# Machine-learning estimates for materials that may not exist

* melt-quenched amorphous SiAsSe (atomic ratio Si:As:Se = 18:52:30): an ML model of a learned potential density 3.83 g/cm³
* melt-quenched amorphous Ge–Al–O–N (32 at.% Ge, 6.1 at.% Al, 39.6 at.% O and 22.3 at.% N): an ML model of a learned potential density 3.76 g/cm³